Estimates for ideal, clean interfaces

compound	method	remark	work of separation [J/m²]
Imm2 Cu2GeTe3(010) on Pm-3n V3Sb(110)	ML-r²SCAN+rVV10	-	3.3
TiN (100) (Fm-3m) on a RuTe2 (100) (Pa-3) substrate	ML-r²SCAN+rVV10	this method failed a lab check: work of separation	0.8
Cmcm CaAg(010) on R-3m RbTmO2(10-14)	ML-r²SCAN+rVV10	this method failed a lab check: work of separation	0.9
C2/m NbAs2(20-1) on Fm-3m CaO(100)	ML-r²SCAN+rVV10	this method failed a lab check: work of separation	0.7
Immm Ti3B4(001) on P63/mmc Nb2GaC(10-10)	ML-r²SCAN+rVV10	-	3.6
WSi2 (101) (I4/mmm) on a SrMg2As2 (0001) (P-3m1) substrate	ML-r²SCAN+rVV10	this method failed a lab check: work of separation	1.2
LiPd (0001) (P-6m2) on a Ca2AsI (10-14) (R-3m) substrate	ML-r²SCAN+rVV10	this method failed a lab check: work of separation	1.3
NdOBr (001) (P4/nmm) on a PbBr2 (001) (Pnma) substrate	ML-r²SCAN+rVV10	-	0.2